Estimated by a model fitted to DFT

crystal  space group  system  theory  remark  result
C  Fd-3m  interstitial F next to interstitial Fe  ML-predicted HSE06  -  binding energy (positive if they attract) (between neutral defects) 5.56 eV
wurtzite GaN  P6_3mc, No. 186  C-N pair (C(N)–N(i))  ML-HSE06  -  binding energy (positive if they attract) (Fermi level at the conduction band's bottom) -0.2 eV
monoclinic HfO2  P2_1/c, No. 14  F-Se pair (F(O)–Se(O))  estimated HSE06  -  binding energy (positive if they attract) (Fermi level at the host's own trapped hole's level) -1.66 eV
B4 ZnO  -  Ge-vacancy pair (Ge(Zn)–v(Zn))  ML-HSE06  -  binding energy (positive if they attract) (Ge_Zn(+2) + v_Zn(-2) → Ge_Zn–v_Zn(0)) 2.19 eV
monoclinic ZrO2  P21/c  Nb on Zr's site next to W on Zr's site  ML-predicted HSE06  shallow levels aren't counted  transition level above valence band (0/-1) 4.42 eV
SiC  P6_3mc, No. 186  diffusion of Si-site Cr via Si vacancies, 4H, q = +3  estimated r2SCAN  -  migration barrier 5.41 eV
zinc blende GaAs  -  P-Te pair (P(Ga)–Te(As))  ML-estimated HSE06  shallow levels aren't counted  transition level above valence band (+3/+1) 0.08 eV
bixbyite In2O3  Ia-3, No. 206  As-vacancy pair (As(In)–v(O))  ML-HSE06  shallow levels aren't counted  transition level above valence band (+2/0) 2.54 eV
aluminum oxide Al2O3  R-3c, No. 167  Fe diffusing interstitially, corundum, q = 0  ML-predicted r2SCAN  -  migration barrier 2.04 eV
diamond cubic Si  Fd-3m, No. 227  Al-N pair (Al(Si)–N(i))  ML-predicted HSE06  -  binding energy (positive if they attract) (Al_Si(-1) + N_i(+1) → Al_Si–N_i(0)) 1.15 eV
wurtzite AlN  -  Ni-Na pair (Ni(Al)–Na(i))  ML-HSE06  shallow levels aren't counted  transition level above valence band (-1/-2) 5.6 eV
zinc selenide ZnSe  F-43m, No. 216  Ni diffusing interstitially, zinc-blende, q = +2  ML-r2SCAN  -  migration barrier 0.73 eV
h-BN  P6_3/mmc, No. 194  La-Sc pair (La(B)–Sc(B))  ML-HSE06  shallow levels aren't counted  transition level below conduction band (+1/0) 3.93 eV
indium gallium zinc oxide InGaZnO4  P2/m, No. 10  La-vacancy pair (La(In)–v(Zn)), ordered alloy  surrogate HSE06  -  binding energy (positive if they attract) (La_In(0) + v_Zn(-2) → La_In–v_Zn(-2)) 0.22 eV
rutile TiO2  P42/mnm  Ti on O's site next to a vacancy of O  ML-HSE06  shallow levels aren't counted  transition level above valence band (+4/+3) 2.7 eV
beta-Si3N4  -  As-Ge pair (As(Si)–Ge(Si))  estimated HSE06  shallow levels aren't counted  transition level above valence band (-1/-3) 5.04 eV
β-Ga2O3  C2/m  C on O's site next to a vacancy of Ga  ML-estimated HSE06  shallow levels aren't counted  transition level above valence band (+5/+4) 1.5 eV